Estimated by a model fitted to DFT

Compound, Theory, Separation work [J/m2]
TaNi3(001) (Pmmn)/TaTe2(20-1) (C2/m) interface, ML-predicted r2SCAN+rVV10, 1.7